Source of all values: a machine-learned model estimating the named method's output, not calculations or measurements. Some random noise has been added.

Turning to interstitial molybdenum at the titanium monosilicide/SiGe(001) interface (remark: an idealized interface), the estimated r2SCAN meta-GGA segregation energy per dopant atom amounts to -1.8 eV.
Entry for ruthenium dioxide (101) covered first with chlorine impurities at 1.2e15 cm⁻² and then with palladium(001) (remark: this method has passed no lab check, and failed one on pairs that react): estimated r²SCAN+rVV10 relaxed separation work (lower of the values for leaving the impurity on the film or on the substrate) = 1.5 J m-2.
For one molybdenum atom in an interstitial position held at a monovacancy with two N substituted in its first shell in diamond-cubic Ge (Fd-3m), the interstitial detachment energy (cost of moving the added interstitial far from the cluster, all species neutral) expected from estimated HSE06 hybrid DFT is 3.7 eV.
The dopant segregation energy for amorphous SiO1.22N0.52 on SiGe(001) with the beryllium-on-Si substitution at the interface (remark: an idealized interface; a learned potential made the glass), according to estimated r2SCAN meta-GGA, is -0.9 eV.
Within the estimated HSE06 hybrid DFT approximation, the Eb for neutral defects (isolated defects minus complex) for the Sc-Hf pair (Sc_Hf–Hf_i) in monoclinic ordered Hf0.5Zr0.5O2 (Pc, ordered alloy) takes the value 5.5 eV.
Entry for the dopant-decorated vacancy BSV in diamond cubic Si (#227): estimated HSE06 hybrid DFT cluster binding energy (isolated neutral vacancy and dopants minus the neutral cluster) = 3.8 eV.
Checked the estimated r2SCAN meta-GGA interfacial segregation energy for one boron atom in place of a host Si atom sitting between the yttrium diboride film and the silicon(111) surface (remark: an idealized interface) and got -0.8 eV.
The relaxed separation energy per unit area that estimated r2SCAN meta-GGA assigns to the tin(100)-on-platinum silicide (111) interface carrying 1.3e15 atoms/cm² of boron (remark: not checked against measurements) is 0.9 J m-2.
The estimated r2SCAN meta-GGA value of the minimum segregation energy (interface minus semiconductor interior, at the most favourable site) for a single fluorine interstitial in the interfacial region of ruthenium (hcp)/germanium(110) (remark: an idealized interface) is -1.1 eV.
[estimated HSE06 hybrid DFT] The interstitial binding energy (relative to the existing neutral cluster and a distant neutral interstitial, positive if bound) for an interstitial zinc atom held at a vacancy decorated with three Si on adjacent substitutional sites in diamond-cubic germanium (Fd-3m) is about 5.00 eV.
At the estimated r2SCAN meta-GGA level, the bulk-to-interface transfer energy (dopant energy at the best interface site minus that in the semiconductor) for an interstitial ruthenium atom at the interface that germanium(111) forms with zirconium digermanide (remark: an idealized interface) is -3.7 eV.
With exchange and correlation described by estimated HSE06 hybrid DFT, the defect binding energy (pair and separate parts all uncharged, positive means bound) for monolayer tungsten diselenide containing an adsorbed zirconium atom and an extra titanium atom on the monolayer as nearest neighbours is 2.5 eV.
The entry for the Cr interstitial adjacent to the S interstitial in HfO2 (Pca2_1) records the estimated HSE06 hybrid DFT binding energy (positive if they attract) (between neutral defects) as about 3.55 eV.
For reference, the estimated HSE06 hybrid DFT binding energy Eb (isolated defects minus complex) for neutral defects for Pt on Zn's site next to interstitial Ta in wurtzite ZnO (P63mc) is about 4.53 eV.
